Surrogate-model predictions

α-Al2O3 (space group R-3c), interstitial Co next to interstitial O by estimated HSE06 -> pair binding energy (energy cost of separating the pair) for (Co(i)-O(i))³⁺ formed from Co(i)²⁺ + O(i)⁺ 0.08 eV
HfO2 (space group Pca21), W on Hf's site next to interstitial Cr by ML-predicted HSE06 -> pair binding energy (energy cost of separating the pair) for (W(Hf)-Cr(i))⁰ formed from W(Hf)⁰ + Cr(i)⁰ 0.77 eV